Within ML-r2SCAN+rVV10, melt-quenched amorphous Ge38S35Sb27 (remark: a learned potential made the glass) is found to have a density of 4.55 g/cm³.

melt-quenched amorphous Sb54Te38Zn8 was studied in ML-r2SCAN+rVV10 (remark: a learned potential made the glass), where its density equals 5.96 g/cm³.

melt-quenched amorphous S36Te33Al31 was studied in ML-r2SCAN+rVV10 (remark: a learned potential made the glass), where its density equals 3.86 g/cm³.

Within ML-r2SCAN+rVV10, melt-quenched amorphous Si0.62Ca0.38O0.65N0.65 (remark: a learned potential made the glass) is found to have a density of 2.90 g/cm³.

Within ML-DFT-r2SCAN, amorphous Ni89P7Ta4 (remark: a learned potential made the glass) is found to have a density of 9.35 g/cm³.

amorphous Al49Si24Mg14Sr13 oxide was studied in ML-r2SCAN+rVV10 (remark: a learned potential made the glass), where its density equals 3.08 g/cm³.

amorphous Fe65Cu21Si14 oxide was studied in ML-r2SCAN+rVV10 (remark: a learned potential made the glass), where its density equals 4.78 g/cm³.

Within ML-r2SCAN+rVV10, amorphous Hf81Al12Fe7 oxynitride with 25% N (remark: a learned potential made the glass) is found to have a density of 9.03 g/cm³.

amorphous Al45Ti43B12 oxynitride with 39% N was studied in ML-r2SCAN+rVV10 (remark: a learned potential made the glass), where its density equals 3.50 g/cm³.

melt-quenched amorphous Al0.53Mg0.47O0.32N0.63 was studied in ML-r2SCAN+rVV10 (remark: a learned potential made the glass), where its density equals 2.91 g/cm³.

Within ML-r2SCAN+rVV10, melt-quenched amorphous Se51As24S15Si10 (remark: a learned potential made the glass) is found to have a density of 3.73 g/cm³.

Within ML-DFT-r2SCAN, a-Co49W25Zr16P10 (remark: a learned potential made the glass) is found to have a density of 11.17 g/cm³.